compound	space group	case	functional	remark	result
NdNbO4	P2/c, #13	substitutional zinc on the neodymium site, in the growth that favours it most	ML-r2SCAN with HSE06 band edges	further charges may be stable	defect formation energy with E_F halfway between the VBM and CBM 1.21 eV
ZnAl2S4	Fd-3m, #227	hydrogen interstitial defect, in the growth that favours it most	ML-r2SCAN with HSE06 band edges	further charges may be stable	defect formation energy with E_F halfway between the VBM and CBM 1.93 eV
Lu3RhO6	R-3	Ca on Lu's site	an ML model of the study of a defect (r2SCAN+rVV10, against HSE06's band edges, with one trapped carrier's self-interaction removed)	further charges may be stable	ΔE_f of the defect at midgap under optimal growth conditions for its formation -0.41 eV
Ba2HgF6	I4/mmm	Ba vacancy, in the growth that favours it most	ML-r2SCAN with HSE06 band edges	further charges may be stable	defect formation energy with E_F halfway between the VBM and CBM 0.83 eV